Estimates, from a fitted model

ML-estimated band gap [eV]
In0.08Ga0.92P = 2.24
Ba1.8Sr0.2V4Te3O18 = 2.61
GeSeTe (space group P21/c, #14) = 1.18
CaMgZnSb2 = 0.65
Rb0.1K1.9La2Sb2S9 = 2.21
Li2TiSO6 = 3.80
RbLiMoO4 = 4.42
Cu2ZnSnS1.43Se2.57 = 1.17